According to ML-HSE06, Li3Ag3H2Se2 [P63/m] has a predicted minimum vertical band gap in the presence of SOC of 1.95 eV. According to ML-r2SCAN, Co2MoPb14W7O32 [Cc] has a predicted minimum vertical band gap in the presence of SOC of 0.71 eV. At the ML-r2SCAN level, Al6Bi4O15 [C2/c, No. 15] shows a predicted minimum vertical band gap in the presence of SOC of 3.00 eV. According to ML-HSE06, K2Al2Sb3 [P21/c] has a predicted minimum vertical band gap in the presence of SOC of 1.41 eV. At the ML-r2SCAN level, Li8SiSn2Ge3Se12 [C2, No. 5] shows a predicted minimum vertical band gap in the presence of SOC of 1.72 eV. According to ML-r2SCAN+rVV10, Y5KTe8 [I-4, No. 82] has a predicted minimum vertical band gap in the presence of SOC of 1.20 eV. According to ML-r2SCAN, HfHgTeSe6 [Cc, No. 9] has a predicted minimum vertical band gap in the presence of SOC of 0.88 eV. At the ML-r2SCAN level, HoBi2O4Br [P4/mmm] (remark: 4f levels left out) shows a predicted minimum vertical band gap in the presence of SOC of 2.04 eV.